Output of a DFT surrogate for materials that may not exist.

1. melt-quenched amorphous H28Si72 (ρ = 2.332 g/cm³): ML-r2SCAN+rVV10 (remark: a learned potential made the glass) elastic modulus 103 GPa
2. melt-quenched amorphous Al0.53Si0.47O1.61N0.08: ML-r2SCAN+rVV10 (remark: a learned potential made the glass) elastic modulus 108 GPa
3. a-Co53Fe30B13P4 (at.%): ML-r2SCAN (remark: a learned potential made the glass; the modulus is about 15% above a fully relaxed glass's) elastic modulus 166 GPa
4. melt-quenched amorphous Ge49P7S44 (at.%): ML-r2SCAN+rVV10 (remark: a learned potential made the glass) elastic modulus 39.0 GPa